Calculated results with some random noise added

1. 4H-SiC in P63mc, vacancy of C next to a vacancy of Si: approximate HSE06 transition level below conduction band (+1/0) 2.32 eV
2. alpha-Al2O3 in R-3c, Cl on O's site next to N on O's site: approximate HSE06 transition level below conduction band (+2/+1) 6.6 eV
3. quartz-type GeO$_2$, N$_{\mathrm{O}}$-Al$_{\mathrm{Ge}}$ associate: approximate HSE06 (remark: Al_Ge–N_O(+2) has rearranged away from the named sites; the host may rearrange around Al_Ge–N_O(+2)) transition level below conduction band (+2/+1) 3.46 eV
4. monoclinic ZrO$_2$, Ti$_{\mathrm{Zr}}$-Ca$_{\mathrm{Zr}}$ associate: approximate HSE06 transition level below conduction band (-2/-3) 1.34 eV
5. wurtzite AlN, Li$_{\mathrm{Al}}$-Hf$_{\mathrm{Al}}$ associate: approximate HSE06 (remark: at or just beyond a band edge in HSE06) transition level below conduction band (-1/-2) -0.3 eV